ML estimates for possibly hypothetical materials

Mn8Cr16P10N5 (P63mc) was studied in ML-r²SCAN, where its intrinsic resistivity at 300 K equals 160 uOhm cm.